## AgCuZnSnTe4 in I-4, #82, Sb(Sn) defect
ML-HSE06 hybrid DFT results
remark: further charges may be stable
E(0/1+) - E_VBM: 0.22 eV

## Ga0.8125In0.1875P/CdS, (001) orientation, at the in-plane lattice constant of InP
ML-HSE06 + SOC results
remark: this method failed a lab check
valence band offset of In0.1875Ga0.8125P with respect to CdS: 1.15 eV

## AgNbMoS4 in Cmcm, #63, Va(Ag) defect, at the allowed chemical potentials that minimize its formation energy
ML-r²SCAN+rVV10 with HSE06 band edges results
remark: further charges may be stable
defect formation energy E^f for a mid-gap Fermi level: -0.08 eV

## K2MgSiO4 in Pca21, #29
ML-r2SCAN meta-GGA results
effective mass of electrons: 0.47 m_0

## Ca2CdPt2 in Immm
ML-PBEsol + SOC results
bulk resistivity at room temperature: 12.2 μΩ cm

## MnRhPt6 in Fm-3m, #225
ML-r2SCAN meta-GGA results
formation energy from the elements: -0.27 eV/atom

## a-GeSiSe (atomic ratio Ge:Si:Se = 34:22:44)
ML-r²SCAN+D3 results
remark: a learned potential made the glass
predicted band gap excluding tail states: 1.49 eV

## BaSnF6 in R-3m, interstitial F
ML-HSE06 hybrid DFT results
remark: further charges may be stable
acceptor ionization energy (1−/0): 2.61 eV

## C2/c Y2SiO5(10-1) on Pmc21 AlGaN2(010) [wurtzite (10-10)]
ML-r²SCAN+rVV10 with HSE06 band edges results
valence band offset of Y2SiO5 with respect to AlGaN2: -1.46 eV

## In0.75Ga0.25As0.625P0.375/Ga0.75In0.25As, (001) orientation, at the in-plane lattice constant of InP
ML-HSE06 + SOC results
remark: this method failed a lab check
conduction band offset of In0.25Ga0.75As with respect to In0.75Ga0.25As0.625P0.375: -0.01 eV

## a-La25.1Sr10.7Hf5.3O58.9
ML-r²SCAN with HSE06's shift results
remark: a learned potential made the glass; this method failed a lab check
predicted Tauc gap: 4.83 eV

## Ba2Mg4Mn5O15 in P3, at 300 K
ML-r²SCAN+U results
isotopically pure lattice thermal conductivity: 4.8 W/(m K)

## YAl3N4 in Cm, Sm on Y's site
ML-r²SCAN with HSE06 band edges results
remark: further charges may be stable; 4f levels left out
E(0/1+) - E_VBM: 0.61 eV

## MgBeSi2P4 in I-4, #82, Si(i) defect, at the allowed chemical potentials that minimize its formation energy
ML-r²SCAN+rVV10 with HSE06 band edges results
remark: further charges may be stable
defect formation energy E^f for a mid-gap Fermi level: 3.08 eV

## Ti12Ni6Ag in Im-3, #204
ML-r2SCAN meta-GGA results
incompressibility: 140 GPa

## ScIrPdC2 in I-4m2
ML-r2SCAN meta-GGA results
incompressibility: 201 GPa